Values estimated by a neural network

Within ML-r²SCAN shifted to the HSE06 gap, LaNb3O9 (space group P21/c) is found to have a refractive index at 589 nm of 2.33. Within ML-r²SCAN with HSE06 band edges, Ti on the Cu site in Cu2CdSnS4 (space group I-42m) (in the growth regime where the defect forms most readily) (remark: further charges may be stable) is found to have a formation energy with Fermi level at valence band top (charge 0) of 2.59 eV. Within ML-r²SCAN+rVV10, CaYNaTe3 (space group Cc) is found to have a highest phonon frequency of 221 cm-1. InGa2 (space group Cmmm) was studied in ML-r²SCAN, where its states at Fermi level equals 0.393 per eV per atom.